Estimates, from a fitted model

Columns: ML-estimated band gap [eV]; ML-estimated volume per atom [Å^3]; ML-estimated energy of formation [eV/atom]; ML-estimated highest phonon frequency [cm⁻¹]
Eu0.01O4PY0.99 = 8.57, 11.95, -3.43, 1063
LiIn2CuTe4 = 1.22, 30.6, -0.51, 319
V4Ti2C2NO17 = 2.50, 14.27, -2.25, 1550
Ba2GeS2Se2 = 2.67, 28.9, -1.66, 392
Na5Bi0.92Sc0.08P4O14 = 4.42, 13.01, -2.40, 1150
Ba0.01Sr0.99BiS2F = 1.05, 23.0, -1.90, 339
NiSr2SO6 = 4.07, 12.11, -2.40, 1055
Ce3Mg0.46Hg0.04SiS7 = 2.41, 23.0, -2.00, 510